In₀.₂₅Ga₀.₇₅As₀.₆₈₇₅Sb₀.₃₁₂₅–InP₀.₅As₀.₅ heterointerface on a (001) GaAs substrate
functional: ML-HSE06 + SOC
remark: this method failed a lab check
hole barrier from the first layer into the second: 0.51 eV

In₀.₁₂₅Al₀.₁₈₇₅Ga₀.₆₈₇₅As–In₀.₃₁₂₅Al₀.₂₅Ga₀.₄₃₇₅As heterointerface on a (001) ZnSe substrate
functional: ML-HSE06 + SOC
remark: this method failed a lab check
hole barrier from the first layer into the second: -0.05 eV